Estimates, from a fitted model

# ML-estimated fundamental band gap [eV]
Pb0.95Ca0.05O 2.4
V2Cd4O9 3.0
YCuAgS3 2.0
Cs2Re0.97Sb0.03Cl6 2.2
Ge0.8TePb0.2 0.52
TlAgSe0.1S1.9 1.3
Na1.2Li0.8Te 2.9
Ca0.85Sr0.15CoO2 2.6